TiC6 (R-3m), (0001) surface by ML-r²SCAN → WF 4.21 eV
AuSn3Te2 (I4/mmm, No. 139), (110) surface plane by ML-r²SCAN → WF 4.24 eV
Al8Ca3Sc (R3m, No. 160), (0001) surface plane by ML-r²SCAN → WF 2.92 eV
Si2Tc2Y (I4/mmm, No. 139), (100) surface plane by ML-r²SCAN → WF 4.17 eV
Fe3Mg (P4/mmm, No. 123), (212) surface plane by ML-r²SCAN → WF 3.77 eV
AsCHfV (P-3m1, No. 164), (10-12) surface plane by ML-r²SCAN → WF 3.91 eV
La2Cu (I4/mmm), (100) surface by ML-GGA-PBEsol → WF 2.96 eV
LiYMg2 (Pmm2), (001) surface by ML-r²SCAN → WF 3.23 eV